# Machine-learning estimates for materials that may not exist (not calculations)

With ML-r2SCAN with spin–orbit coupling, we obtain for Zn2SiTe4 (I-42m, No. 121) a r2SCAN gap with SOC of 1.35 eV. Calculations on Ba2InTaO6 (Fm-3m, No. 225) with ML-r2SCAN with spin–orbit coupling yield a r2SCAN gap with SOC of 4.67 eV. With ML-r2SCAN with spin–orbit coupling, we obtain for Tl3Au3Ta2S8 (P-1) a r2SCAN gap with SOC of 1.82 eV. Calculations on Cu3As4S3Cl3 (Pnma, No. 62) with ML-r2SCAN with spin–orbit coupling yield a r2SCAN gap with SOC of 1.56 eV. Calculations on Cs2AgAcBr6 (Fm-3m, No. 225) with ML-r2SCAN with spin–orbit coupling yield a r2SCAN gap with SOC of 3.70 eV. With ML-r2SCAN with spin–orbit coupling, we obtain for NaTlZnMo4O11 (P-1, No. 2) a r2SCAN gap with SOC of 1.52 eV. Calculations on Rb6AuF3Br2 (C2/m, No. 12) with ML-r2SCAN with spin–orbit coupling yield a r2SCAN gap with SOC of 3.52 eV. Calculations on C14H11BrClCsO (P-1, No. 2) with ML-r2SCAN with spin–orbit coupling yield a r2SCAN gap with SOC of 3.18 eV. With ML-r2SCAN with spin–orbit coupling, we obtain for Cs2TlInF6 (Pm, No. 6) a r2SCAN gap with SOC of 4.46 eV. With ML-r2SCAN with spin–orbit coupling, we obtain for Tl2As2Se3S (P1, No. 1) a r2SCAN gap with SOC of 1.09 eV. Calculations on Na4SnGeO4F4 (C2/m, No. 12) with ML-r2SCAN with spin–orbit coupling yield a r2SCAN gap with SOC of 3.64 eV. With ML-r2SCAN with spin–orbit coupling, we obtain for Ba6La3TiAl5Se19 (C2/c, No. 15) a r2SCAN gap with SOC of 0.76 eV. With ML-r2SCAN with spin–orbit coupling, we obtain for Ti3As4O12 (I-43d, No. 220) a r2SCAN gap with SOC of 3.82 eV. With ML-r2SCAN with spin–orbit coupling, we obtain for Ra2ZnV2O8 (Pm-3m, No. 221) a r2SCAN gap with SOC of 3.49 eV. Calculations on Sc2SnHg3O4F8 (P42/mnm, No. 136) with ML-r2SCAN with spin–orbit coupling yield a r2SCAN gap with SOC of 1.82 eV. With ML-r2SCAN with spin–orbit coupling, we obtain for Ba5Hf4O13 (I4/mmm) a r2SCAN gap with SOC of 4.16 eV.